compound	functional	remark	total dielectric constant (electronic + ionic)
amorphous Si87K13 oxynitride with 77% N	ML-DFT-r2SCAN	a learned potential made the glass	8.0